Ir₃Ni (Pmmm, orthorhombic) was studied in ML-DFT-r2SCAN, where its spin polarization of the current equals -10 %.
BrClO2 (P-6m2) was studied in ML-r2SCAN+rVV10 shifted to the HSE06 gap, where its refractive index at 589 nm equals 2.3.
Sr₃BO₃As (P6₃/mmc, hexagonal) was studied in ML-DFT-HSE06, where its refractive index n equals 2.1.
IrRh₄Sr₂Si₃ (P4̄m2, tetragonal) was studied in ML-DFT-r2SCAN, where its imaginary part of the interband dielectric function at 3 eV equals 11.
BaSF6 (R-3m) was studied in ML-DFT-r2SCAN, where its effective hole mass parallel to the ab plane equals 4 m₀.
Y4Mn2MoRu6Rh2 (Ibam) was studied in ML-DFT-r2SCAN, where its 700–1350 nm absorption cross section per volume of a sphere in water in the small-particle limit equals 3.7 μm²/μm³.
ScZrTa (Cmcm) was studied in ML-DFT-r2SCAN, where its hyperbolic window width equals 0.00 eV.
Within ML-r2SCAN+rVV10 and r2SCAN, Ta₄Y₄SrBaO₁₈ (Cmc2₁, orthorhombic) is found to have a highest electromechanical coupling constant K² (thickness mode) of 0.2 %.
Within ML-r2SCAN+U, Co₃O₅F (Pmn2₁, orthorhombic) is found to have a Drude plasma energy (maximum over directions) of 1.1 eV.
Within ML-r2SCAN+U, K4FeO3 (R3c) is found to have a phonon free energy at 50 K of 38 meV/atom.
PbRhSb (F-43m) was studied in ML-DFT-r2SCAN, where its elastic constant C12 equals 82 GPa.
Y₂Mg₂In₂AsRh₂ (P1̄, triclinic) was studied in ML-DFT-r2SCAN, where its hyperbolic window width equals 0.00 eV.
Within ML-r2SCAN shifted to the HSE06 gap, Sc₂Rb₂Sb₂O₇ (P3̄m1, trigonal) is found to have a predicted absorption onset relative to the band gap of 0.27 eV.
Within ML-DFT-r2SCAN, Zr₃Hf₃LaAs₈ (R3̄m, rhombohedral) is found to have an elastic constant C11 of 192 GPa.
Within ML-r2SCAN with HSE06's shift, amorphous Al31Mg29Hf28Ba12 oxide (remark: a learned potential made the glass; this method failed a lab check) is found to have a refractive index at 633 nm of 1.82.
Sr₄Te₃S (R3̄m, rhombohedral) was studied in ML-r2SCAN + spin-orbit coupling, where its valence-band spin-splitting coefficient α equals 0.000 eV Å.